ML estimates for real and hypothetical materials.

At the ML-HSE06 with spin–orbit coupling level, the InxAl1−xAs (x = 0.1875)/In0.9375Al0.0625As0.5P0.5 heterojunction, coherently strained to (001)-oriented GaAs shows an estimated band gap Eg of the second layer of 1.0 eV.
At the ML-HSE06 with spin–orbit coupling level, the InxAl1−xN (x = 0.3125)/InxGa1−xN (x = 0.375) heterojunction, coherently strained to (0001)-oriented GaN shows an estimated band gap Eg of the second layer of 1.8 eV.
According to ML-HSE06 with spin–orbit coupling, Al0.6875Ga0.3125Sb/In0.5Al0.375Ga0.125As on GaSb(001) has an estimated band gap Eg of the second layer of 0.7 eV.
At the ML-HSE06 with spin–orbit coupling level, the ZnxMg1−xSe (x = 0.8125)/In0.1875Ga0.8125As0.5P0.5 heterojunction, coherently strained to (001)-oriented Zn0.6875Cd0.3125S shows an estimated band gap Eg of the second layer of 1.7 eV.
According to ML-HSE06 with spin–orbit coupling, the In0.5Al0.125Ga0.375As/ZnS1−xTex (x = 0.75) heterojunction, coherently strained to (001)-oriented In0.125Al0.875As has an estimated band gap Eg of the second layer of 1.7 eV.
According to ML-HSE06 with spin–orbit coupling, the InxGa1−xAs (x = 0.5)/In0.25Al0.75As0.25P0.75 heterojunction, coherently strained to (001)-oriented InP has an estimated band gap Eg of the second layer of 1.6 eV.
According to ML-HSE06 with spin–orbit coupling, In0.6875Ga0.3125As/In0.125Al0.875Sb on InAs(001) has an estimated band gap Eg of the second layer of 1.3 eV.
At the ML-HSE06 with spin–orbit coupling level, the AlxGa1−xAs (x = 0.125)/InxGa1−xAs (x = 0.125) heterojunction, coherently strained to (001)-oriented In0.25Al0.25Ga0.5As0.3125P0.6875 shows an estimated band gap Eg of the second layer of 1.1 eV.
At the ML-HSE06 with spin–orbit coupling level, the In0.5625Al0.25Ga0.1875As/Zn0.6875Mg0.3125S0.5Te0.5 heterojunction, coherently strained to (001)-oriented InAs0.25P0.75 shows an estimated band gap Eg of the second layer of 2.2 eV.
According to ML-HSE06 with spin–orbit coupling, the Si1−xGex (x = 0.5625)/MgSe1−xTex (x = 0.1875) heterojunction, coherently strained to (110)-oriented GaAs has an estimated band gap Eg of the second layer of 2.3 eV.
According to ML-HSE06 with spin–orbit coupling, Al0.625Ga0.375As0.0625Sb0.9375/In0.3125Al0.6875As0.375Sb0.625 on Al0.875Ga0.125Sb(001) has an estimated band gap Eg of the second layer of 1.2 eV.
According to ML-HSE06 with spin–orbit coupling, Al0.125Ga0.875As/In0.6875Al0.125Ga0.1875P on InP(110) has an estimated band gap Eg of the second layer of 1.4 eV.